| crystal | space group | method | hydrostatic bulk modulus [GPa] |
|---|---|---|---|
| B4As6S5O | P-1 | ML-r2SCAN+rVV10 | 17 |
| Mo4C2SbS | P-6m2 | ML-DFT-r2SCAN | 195 |
| CaMg6Zr2Sc5Co | R-3m | ML-DFT-r2SCAN | 48 |
| La2Mg2VSiSnPd5 | P4/mmm | ML-DFT-r2SCAN | 99 |